Within ML-r2SCAN meta-GGA, Sc2Te3 (space group R-3c) is found to have a r2SCAN gap without the coupling of 0.68 eV.

Sr2Si2AsP3 (space group C2/m) was studied in ML-r2SCAN meta-GGA, where its r2SCAN gap without the coupling equals 0.96 eV.

Within ML-r2SCAN meta-GGA, triclinic Na3Li8Ga6As8P (space group #1) is found to have a r2SCAN gap without the coupling of 1.38 eV.

Within ML-r2SCAN meta-GGA, Rb2Cd2UO6 (space group C2/m) is found to have a r2SCAN gap without the coupling of 2.19 eV.

Within ML-r2SCAN meta-GGA, Na3HICl (space group P21/m) is found to have a r2SCAN gap without the coupling of 4.40 eV.

Within ML-r2SCAN meta-GGA, LiBiCrMoO8 (space group I-4) is found to have a r2SCAN gap without the coupling of 2.16 eV.

Rb2LiLuCl6 (space group P-1) was studied in ML-r2SCAN meta-GGA, where its r2SCAN gap without the coupling equals 5.88 eV.

triclinic Cs2Rb4Ga3Re3N12 (space group #2) was studied in ML-r2SCAN meta-GGA, where its r2SCAN gap without the coupling equals 2.45 eV.

Within ML-r2SCAN meta-GGA, cubic Dy3AlNiTeOsS8 (space group #198) (remark: 4f levels left out) is found to have a r2SCAN gap without the coupling of 0.92 eV.

orthorhombic Sr2PdO4 (space group #61) was studied in ML-r2SCAN meta-GGA, where its r2SCAN gap without the coupling equals 0.60 eV.

Within ML-r2SCAN meta-GGA, Na3ScIn2S6 (space group C2/m) is found to have a r2SCAN gap without the coupling of 2.36 eV.

Within ML-r2SCAN meta-GGA, rhombohedral BVS4 (space group #167) is found to have a r2SCAN gap without the coupling of 0.40 eV.

Within ML-r2SCAN meta-GGA, monoclinic Rb3YBi2Se6 (space group #12) is found to have a r2SCAN gap without the coupling of 2.22 eV.

Within ML-r2SCAN meta-GGA, La5Sm3O12 (space group Pc) (remark: 4f levels left out) is found to have a r2SCAN gap without the coupling of 4.05 eV.

Within ML-r2SCAN meta-GGA, monoclinic Rb3MoS3 (space group #12) is found to have a r2SCAN gap without the coupling of 0.94 eV.

Within ML-r2SCAN meta-GGA, trigonal KSb(PO4)2 (space group #147) is found to have a r2SCAN gap without the coupling of 4.03 eV.

Within ML-r2SCAN meta-GGA, orthorhombic CaMgPdO4 (space group #74) is found to have a r2SCAN gap without the coupling of 1.27 eV.

monoclinic Sr2(O2)F2 (space group #12) was studied in ML-r2SCAN meta-GGA, where its r2SCAN gap without the coupling equals 3.87 eV.

Within ML-r2SCAN meta-GGA, triclinic SiAs2Se7 (space group #2) is found to have a r2SCAN gap without the coupling of 1.37 eV.

monoclinic Na2Cu2GeS4 (space group #13) was studied in ML-r2SCAN meta-GGA, where its r2SCAN gap without the coupling equals 1.46 eV.

orthorhombic C4H8N2O4 (space group #61) was studied in ML-r2SCAN meta-GGA, where its r2SCAN gap without the coupling equals 4.94 eV.

Within ML-r2SCAN meta-GGA, monoclinic C7H13BBr3NTi (space group #4) is found to have a r2SCAN gap without the coupling of 1.89 eV.

Within ML-r2SCAN meta-GGA, monoclinic PbC10P2H8Br2 (space group #12) is found to have a r2SCAN gap without the coupling of 2.63 eV.

Within ML-r2SCAN meta-GGA, monoclinic Ca2CeHfO6 (space group #14) is found to have a r2SCAN gap without the coupling of 2.62 eV.